Estimates for ideal, clean interfaces

[estimated r²SCAN+rVV10] I4/mcm Ta5Si3(211) on Fm-3m AcH2(111): work of separation W_sep = 2.02 J m-2
[estimated r²SCAN+rVV10] AuBr (001) [P4₂/ncm]/InGaO₃ (112̄0) [P6₃/mmc] stack: work of separation W_sep = 0.3 J m-2
[estimated r²SCAN+rVV10] I41/a BaWO4(001) on P21/c Ca3WO6(001): work of separation W_sep = 1.36 J m-2
[estimated r²SCAN+rVV10] Rb₂PtCl₆ (111) [Fm3̄m]/Al₅C₃N (0001) [P6₃/mmc] stack: work of separation W_sep = 0.59 J m-2
[estimated r²SCAN+rVV10] Mo₂N (100) [I4₁/amd]/BaMg₂P₂ (0001) [P3̄m1] stack (remark: this method failed a lab check: work of separation): work of separation W_sep = 1.58 J m-2
[estimated r²SCAN+rVV10] Zr₃Te (100) [I4̄]/RbGeI₃ (100) [Pm3̄m] stack (remark: this method failed a lab check: work of separation): work of separation W_sep = 1.8 J m-2
[estimated r²SCAN+rVV10] P63/mmc Tl(10-10) on I4/mmm Mn2Au(001): work of separation W_sep = 1.79 J m-2
[estimated r²SCAN+rVV10] Al (100) [Fm3̄m]/XeF₂ (101) [I4/mmm] stack (remark: this method failed a lab check: work of separation): work of separation W_sep = 3.36 J m-2
[estimated r²SCAN+rVV10] TiO (001) [C2/m]/YCu₅ (112̄1) [P6/mmm] stack: work of separation W_sep = 2.26 J m-2
[estimated r²SCAN+rVV10] Y (0001) on a K-terminated KMgF₃ (001) substrate (remark: this method failed a lab check: a work of adhesion's change between two substrates): work of separation W_sep = 0.47 J m-2
[estimated r²SCAN+rVV10] I4/mcm Mo2B(211) on P63/mmc Mo2GaC(10-12): work of separation W_sep = 3.92 J m-2
[estimated r²SCAN+rVV10] Co₂FeGa (111) [Fm3̄m]/Cs₂GeF₆ (111) [Fm3̄m] stack (remark: this method failed a lab check: work of separation): work of separation W_sep = 0.31 J m-2
[estimated r²SCAN+rVV10] C2/m BaBiO3(10-1) on F-43m TiPtSn(110): work of separation W_sep = 3.08 J m-2
[estimated r²SCAN+rVV10] La(001) on Zr-ended CaZrO3(010) (orthorhombic perovskite structure) (remark: this method failed a lab check: a work of adhesion's change between two substrates): work of separation W_sep = 1.48 J m-2
[estimated r²SCAN+rVV10] ThNi₂ (101̄1) [P6/mmm]/Ti₂AlN (0001) [P6₃/mmc] stack: work of separation W_sep = 3.91 J m-2
[estimated r²SCAN+rVV10] Yb₃Si₅ (101̄1) [P6̄2m]/ZrSiS (001) [P4/nmm] stack: work of separation W_sep = 1.02 J m-2
[estimated r²SCAN+rVV10] CrSb (0001) [P6₃/mmc]/NiAl (111) [Pm3̄m] stack: work of separation W_sep = 4.65 J m-2
[estimated r²SCAN+rVV10] NiSb₂ (010) [Pnnm]/PdS (101) [P4₂/m] stack (remark: this method failed a lab check: work of separation): work of separation W_sep = 1.28 J m-2
[estimated r²SCAN+rVV10] Fm-3m CoSi2(111) on Pm-3m TiIr3(100): work of separation W_sep = 4.68 J m-2
[estimated r²SCAN+rVV10] FePt (001) [P4/mmm]/TaB₂ (0001) [P6/mmm] stack: work of separation W_sep = 6.12 J m-2
[estimated r²SCAN+rVV10] P6/mmm Li3N(11-20) on P-6m2 GaSe(0001): work of separation W_sep = 0.62 J m-2
[estimated r²SCAN+rVV10] Y₃Ge₄ (001) [Cmcm]/Hf (0001) [P6₃/mmc] stack: work of separation W_sep = 2.99 J m-2
[estimated r²SCAN+rVV10] BeSe (111)A [F4̄3m]/CaMg₂As₂ (0001) [P3̄m1] stack: work of separation W_sep = 0.75 J m-2
[estimated r²SCAN+rVV10] ZrTe (101̄0) [P6̄m2]/Ti₅Si₃ (0001) [P6₃/mcm] stack: work of separation W_sep = 1.61 J m-2
[estimated r²SCAN+rVV10] Fd-3m LuRh2(100) on P4/nmm BiOBr(001) (remark: this method failed a lab check: work of separation): work of separation W_sep = 0.82 J m-2
[estimated r²SCAN+rVV10] Ni (111) [Fm3̄m]/Ba₃In₂O₆ (001) [I4/mmm] stack (remark: this method failed a lab check: work of separation): work of separation W_sep = 0.97 J m-2
[estimated r²SCAN+rVV10] LiPd (101̄0) [P6̄m2]/RbTbSe₂ (101̄1) [R3̄m] stack (remark: this method failed a lab check: work of separation): work of separation W_sep = 1.03 J m-2
[estimated r²SCAN+rVV10] NbO (100) [Pm3̄m]/BaO (100) [Fm3̄m] stack (remark: this method failed a lab check: work of separation): work of separation W_sep = 1.5 J m-2
[estimated r²SCAN+rVV10] P6/mmm YB2(11-20) on Fd-3m YNi2(100): work of separation W_sep = 2.99 J m-2
[estimated r²SCAN+rVV10] Ag (110) [Fm3̄m]/ZrAl₃ (001) [I4/mmm] stack: work of separation W_sep = 2.37 J m-2
[estimated r²SCAN+rVV10] TaMoN (001) [P4/nmm]/AuSn₄ (010) [Ccce] stack: work of separation W_sep = 1.05 J m-2
[estimated r²SCAN+rVV10] OsAs₂ (010) [Pnnm]/SrMg₂N₂ (0001) [P3̄m1] stack: work of separation W_sep = 0.91 J m-2